ML estimates for known or invented materials (not simulated directly).

Ca2RhPdN (space group I-42d, tetragonal)
functional: ML-DFT-r2SCAN
Fermi-level density of states: 0.365 per eV per atom